- amorphous Al71La29 oxide: ML-r²SCAN with HSE06's shift (remark: a learned potential made the glass; this method failed a lab check) predicted Tauc optical gap 6.0 eV
- amorphous 72SiO₂–19ZnO–9CaO (mol%): ML-r²SCAN with HSE06's shift (remark: a learned potential made the glass; this method failed a lab check) predicted Tauc optical gap 5.3 eV
- amorphous 52.7HfO₂–27.5ZrO₂–11.4Ta₂O₅–8.4Al₂O₃ (mol%): ML-r²SCAN with HSE06's shift (remark: a learned potential made the glass; this method failed a lab check) predicted Tauc optical gap 5.0 eV
- amorphous 46.3ZrO₂–32.6BaO–15.8TeO₂–5.3Sc₂O₃ (mol%): ML-r²SCAN with HSE06's shift (remark: a learned potential made the glass; this method failed a lab check) predicted Tauc optical gap 4.3 eV
- a-Ti₃₁In₂₄Te₃₀Se₁₅: ML-r²SCAN with HSE06's shift (remark: a learned potential made the glass; this method failed a lab check) predicted Tauc optical gap 1.4 eV
- a-Si₀.₉₃Al₀.₀₇O₁.₂₈₇N₀.₄₅₂: ML-r²SCAN with HSE06's shift (remark: a learned potential made the glass; this method failed a lab check) predicted Tauc optical gap 5.7 eV
- amorphous Hf45La36Nb19 oxide: ML-r²SCAN with HSE06's shift (remark: a learned potential made the glass; this method failed a lab check) predicted Tauc optical gap 4.7 eV
- amorphous 88.3TiO₂–11.7Y₂O₃ (mol%): ML-r²SCAN with HSE06's shift (remark: a learned potential made the glass; this method failed a lab check) predicted Tauc optical gap 4.1 eV
- a-Ca₀.₅₄Al₀.₄₆O₀.₉₂₅N₀.₂₀₃: ML-r²SCAN with HSE06's shift (remark: a learned potential made the glass; this method failed a lab check) predicted Tauc optical gap 4.1 eV
- a-Cu₂₈Ge₂₅Te₄₇: ML-r²SCAN with HSE06's shift (remark: a learned potential made the glass; this method failed a lab check) predicted Tauc optical gap 0.7 eV
- amorphous Ta74Zn20B6 oxide: ML-r²SCAN with HSE06's shift (remark: a learned potential made the glass; this method failed a lab check) predicted Tauc optical gap 4.7 eV
- amorphous 49.3Y₂O₃–28.4ZrO₂–11.9SiO₂–10.4HfO₂ (mol%): ML-r²SCAN with HSE06's shift (remark: a learned potential made the glass; this method failed a lab check) predicted Tauc optical gap 5.4 eV
- a-Si₀.₇La₀.₃O₀.₆₃₆N₀.₈₀₉: ML-r²SCAN with HSE06's shift (remark: a learned potential made the glass; this method failed a lab check) predicted Tauc optical gap 4.3 eV
- amorphous Ge30W23Ba47: ML-r²SCAN with HSE06's shift (remark: a learned potential made the glass; this method failed a lab check) predicted Tauc optical gap 1.9 eV
- amorphous 51SiO₂–32ZnO–17GeO₂ (mol%): ML-r²SCAN with HSE06's shift (remark: a learned potential made the glass; this method failed a lab check) predicted Tauc optical gap 4.5 eV
- amorphous 60Bi₂O₃–31Al₂O₃–9Y₂O₃ (mol%): ML-r²SCAN with HSE06's shift (remark: a learned potential made the glass; this method failed a lab check) predicted Tauc optical gap 3.4 eV
- a-As₄₁Ge₁₅Te₄₄: ML-r²SCAN with HSE06's shift (remark: a learned potential made the glass; this method failed a lab check) predicted Tauc optical gap 0.7 eV
- a-Zr₄₂Te₄₂Ag₁₆: ML-r²SCAN with HSE06's shift (remark: a learned potential made the glass; this method failed a lab check) predicted Tauc optical gap 1.7 eV
- amorphous 27Al₂O₃–54SiO₂–19Sc₂O₃ (mol%): ML-r²SCAN with HSE06's shift (remark: a learned potential made the glass; this method failed a lab check) predicted Tauc optical gap 6.1 eV
- a-In₁₈Li₁₅Si₆₇: ML-r²SCAN with HSE06's shift (remark: a learned potential made the glass; this method failed a lab check) predicted Tauc optical gap 1.2 eV
- amorphous Hf75Al25 oxynitride with 49% N: ML-r²SCAN with HSE06's shift (remark: a learned potential made the glass; this method failed a lab check) predicted Tauc optical gap 3.4 eV
- amorphous Al45Si35Y20 oxynitride with 30% N: ML-r²SCAN with HSE06's shift (remark: a learned potential made the glass; this method failed a lab check) predicted Tauc optical gap 4.9 eV
- amorphous B47Zn40Te13 oxide: ML-r²SCAN with HSE06's shift (remark: a learned potential made the glass; this method failed a lab check) predicted Tauc optical gap 4.4 eV
- a-Ga₂₄Sb₁₅Se₆₁: ML-r²SCAN with HSE06's shift (remark: a learned potential made the glass; this method failed a lab check) predicted Tauc optical gap 1.6 eV
- amorphous Si38In14Se48: ML-r²SCAN with HSE06's shift (remark: a learned potential made the glass; this method failed a lab check) predicted Tauc optical gap 1.4 eV
- a-In₁₄S₈₆: ML-r²SCAN with HSE06's shift (remark: a learned potential made the glass; this method failed a lab check) predicted Tauc optical gap 2.0 eV
- a-Al₁₁Se₃₁Te₅₈: ML-r²SCAN with HSE06's shift (remark: a learned potential made the glass; this method failed a lab check) predicted Tauc optical gap 0.7 eV
- amorphous 38.9Ta₂O₅–45.8SiO₂–15.3ZnO (mol%): ML-r²SCAN with HSE06's shift (remark: a learned potential made the glass; this method failed a lab check) predicted Tauc optical gap 4.9 eV
- amorphous Zr49Nb46Zn5 oxide: ML-r²SCAN with HSE06's shift (remark: a learned potential made the glass; this method failed a lab check) predicted Tauc optical gap 4.3 eV
- amorphous 53P₂O₅–47Bi₂O₃ (mol%): ML-r²SCAN with HSE06's shift (remark: a learned potential made the glass; this method failed a lab check) predicted Tauc optical gap 4.4 eV
- a-As₁₅Ga₁₈Te₃₉Se₂₈: ML-r²SCAN with HSE06's shift (remark: a learned potential made the glass; this method failed a lab check) predicted Tauc optical gap 0.9 eV
- amorphous 68.1In₂O₃–23.5WO₃–8.4ZnO (mol%): ML-r²SCAN with HSE06's shift (remark: a learned potential made the glass; this method failed a lab check) predicted Tauc optical gap 2.9 eV